Properties predicted by machine learning

Crystal; Symmetry; Case; Theory; Remark; Result
amorphous SiTaON (27.7 at.% Si, 8.3 at.% Ta, 39.7 at.% O and 24.3 at.% N); -; -; an ML model of a learned potential; -; density 4.0 g/cm³
amorphous SiO₂–HfO₂ dielectric stack incorporating a layer of B–Bi–O with cation fractions of 50% B and 50% Bi; -; -; ML-r²SCAN; "a learned potential made the glass; this method failed a lab check; the HfO2 is largely crystalline"; threshold shift -0.60 V
MoTi₂F₇ (molybdenum titanium fluoride); Cmmm, no. 65; -; ML-HSE; -; predicted band gap 2.0 eV
AlAs (aluminum arsenide); P1, no. 1; germanium replacing aluminum; ML-DD-RSH-CAM; further charges may be stable; transition level above valence band (0/-1) 2.1 eV
Cs₂YKS₄ (cesium yttrium potassium sulfide); P1̄, no. 2; -; ML-r2SCAN+rVV10; -; mean electron mass 1.0 m_e
Rb2BiNpTe4; P2/m; -; ML-HSE; -; electronic permittivity 7.3
Ga₀.₈₇₅Al₀.₁₂₅P/In₀.₃₇₅Al₀.₃₁₂₅Ga₀.₃₁₂₅P heterojunction, strained to GaAs (001); -; -; ML-HSE06 with spin–orbit coupling; this method failed a lab check; electron barrier from the first layer into the second 0.2 eV
CsMg₄Sb₃ (cesium magnesium antimonide); Cmmm, no. 65; -; ML-HSE06 with spin-orbit coupling; -; predicted band gap 1.2 eV